ML estimates for real and hypothetical materials (not simulated directly).

Formula, Symmetry, System, Functional, Remark, Result
Ta9VO25, I-4, Si_V defect, ML-DD-RSH-CAM, further charges may be stable, transition level above valence band (0/-1) 1.66 eV
Ba3HgPd2Pb2F18, P-1, -, ML-HSE06, -, electronic permittivity 2.77
Ni5Ga3, Pbam, -, ML-r²SCAN, -, plasma frequency 3.25 eV
fluorite-type NiSi2 (111) contact on trirutile MgSb2O6 (101), -, -, ML-r²SCAN+rVV10 with HSE06 band edges, this method failed a lab check, electron barrier -0.06 eV
AlCr4Se3, Pm-3m, -, ML-r²SCAN, -, predicted band gap 0.00 eV
Ni7B3, P63mc, (10-12) surface plane, ML-r²SCAN, -, surface energy 2.48 J/m2
LiMgIrSn, F-43m, -, ML-r²SCAN, -, phonon-limited resistivity at 300 K 11.6 μΩ cm
Ba12Ra18Lu2Cr3O40, Pc, -, ML-r²SCAN, -, bulk modulus 72 GPa
MnSi, P213, -, "ML-r²SCAN, quasi-harmonic to first order", -, mean linear thermal expansion at 300 K by r2SCAN 9.7 10⁻⁶/K
a-Ga0.6Ti0.4O1.7 on a Ge substrate, -, -, ML-r²SCAN with hybrid band edges, a learned potential made the glass; this method failed a lab check, electron barrier 1.40 eV
CsRb3Bi2O5, Cm, "(021) surface, from the bulk band edges", ML-HSE06, -, ionization energy 4.16 eV
LaIn3, Pmma, (001) surface plane, ML-r²SCAN+rVV10, -, work function 3.61 eV